Task: estimate the ML-r2SCAN result for LiCaLuMgAs4S22 [P3m1] (remark: without LO-TO splitting).
Answer: highest-frequency Γ mode without LO–TO splitting 521 1/cm

Task: estimate the ML-r2SCAN result for cubic ZrNiIrGe [F-43m, cubic] (remark: without LO-TO splitting).
Answer: highest-frequency Γ mode without LO–TO splitting 219 1/cm